crystal	space group	system	functional	remark	result
interface between V3Rh and SiGe(110)	-	-	ML-r2SCAN with HSE06 band edges	this method failed a lab check	electron barrier height 0.7 eV
zircon-type ErPO4	-	substitutional hafnium impurity at the erbium site	ML-HSE06	further charges may be stable; 4f levels left out	acceptor level (-/0) above Ev 7.8 eV
intermetallic La3Mn4	I-43d	-	ML-r2SCAN+rVV10	-	shear elastic modulus 20 GPa
R-3m Ti5Al2C3(0001) on I4/mmm Ba2ZrS4(001)	-	-	ML-r2SCAN+rVV10	this method failed a lab check	ideal work of separation 1.9 J/m2
Au	-	isolated Pt solute atom	ML-r2SCAN	-	E_sol relative to the pure solute element 0.0 eV
aluminum(001) on a B-terminated CuAl2-type ditungsten boride (001) substrate	-	-	ML-r2SCAN+rVV10	this method failed a lab check	ideal work of separation 3.1 J/m2
intermetallic NbZn8CuNi5	I4/mmm	-	ML-r2SCAN	-	shear elastic modulus 61 GPa
SrTi0.75Zr0.25O3/bismuth indate heterostructure, (001) orientation, at the in-plane lattice constant of LaScO3	-	-	an ML model of a dielectric-dependent hybrid + SOC	this method failed a lab check	conduction band step from SrZr0.25Ti0.75O3 to BiInO3 0.6 eV